{"compound": "I4/m Ga2Te5(121)/P4/nmm CaHI(001)", "method": "ML-r2SCAN+rVV10", "remark": "this method failed a lab check", "separation work [J m-2]": 0.18}
{"compound": "R-3m PdCoO2(0001) on C2/c BiVO4(110)", "method": "ML-r2SCAN+rVV10", "remark": "this method failed a lab check", "separation work [J m-2]": 1.93}
{"compound": "P-3m1 TiSe2(0001) on I41/amd Mo2N(100)", "method": "ML-r2SCAN+rVV10", "remark": "this method failed a lab check", "separation work [J m-2]": 1.53}
{"compound": "Fm-3m Cu(111)/P4_2/nmc ZrO2(101)", "method": "ML-r2SCAN+rVV10", "remark": "this method failed a lab check", "separation work [J m-2]": 0.99}
{"compound": "I4_1/a BaAu2O4(112)/Fm-3m Ba2MgWO6(100)", "method": "ML-r2SCAN+rVV10", "remark": "this method failed a lab check", "separation work [J m-2]": 1.90}
{"compound": "Pna2_1 MgGeN2(100)/P-3m1 ThS2(0001)", "method": "ML-r2SCAN+rVV10", "remark": "this method failed a lab check", "separation work [J m-2]": 0.59}
{"compound": "I4/m Ti4O5(100)/I4/mcm Zr2Ni(101)", "method": "ML-r2SCAN+rVV10", "remark": "this method failed a lab check", "separation work [J m-2]": 3.05}
{"compound": "R-3c AlF3(10-14)/P31c Ge3N4(10-10)", "method": "ML-r2SCAN+rVV10", "remark": "this method failed a lab check", "separation work [J m-2]": 1.34}
{"compound": "Fm-3m NdN(100)/Pn-3m Cu2O(110)", "method": "ML-r2SCAN+rVV10", "remark": "this method failed a lab check", "separation work [J m-2]": 1.92}
{"compound": "P-3m1 MgCl2(0001)/Fd-3m Si(100)", "method": "ML-r2SCAN+rVV10", "remark": "this method failed a lab check", "separation work [J m-2]": 0.19}
{"compound": "I4/mmm SrGa4(103) on F-43m Li2AgSb(100), fit 2", "method": "ML-r2SCAN+rVV10", "remark": "this method failed a lab check", "separation work [J m-2]": 1.13}
{"compound": "Fm-3m KF(100)/R-3m KDyS2(10-11), fit 3", "method": "ML-r2SCAN+rVV10", "remark": "this method failed a lab check", "separation work [J m-2]": 0.23}
{"compound": "Pnna BiTaO4(010)/Im-3m Nb(110)", "method": "ML-r2SCAN+rVV10", "remark": "this method failed a lab check", "separation work [J m-2]": 2.28}
{"compound": "P2_1/c Pd7Se2(001)/I4/mmm Th2N2Te(101)", "method": "ML-r2SCAN+rVV10", "remark": "this method failed a lab check", "separation work [J m-2]": 1.80}
{"compound": "Fd-3m La2Zr2O7(110)/P4_2/nmc ZrO2(100)", "method": "ML-r2SCAN+rVV10", "remark": "this method failed a lab check", "separation work [J m-2]": 1.81}
{"compound": "Fm-3m CaF2(111) on Pnma BaSi2O5(100)", "method": "ML-r2SCAN+rVV10", "remark": "this method failed a lab check", "separation work [J m-2]": 0.31}